Machine-learning estimates, not calculations

cubic TiRu(110) with a face-centered cubic Au(100) overlayer
functional: ML-estimated r²SCAN+rVV10
ideal work of separation (W$_{sep}$): 3.64 J/m2

trigonal NiTe$_{2}$(0001) with a 3C-Ag(111) overlayer
functional: ML-estimated r²SCAN+rVV10
ideal work of separation (W$_{sep}$): 1.19 J/m2

cubic AlP(111)A with a CsCl-type YAg(111) overlayer
functional: ML-estimated r²SCAN+rVV10
remark: this method failed a lab check: work of separation
ideal work of separation (W$_{sep}$): 2.2 J/m2

Pnma Ni2Si(100) on Pnma PtGe(011)
functional: ML-estimated r²SCAN+rVV10
ideal work of separation (W$_{sep}$): 2.7 J/m2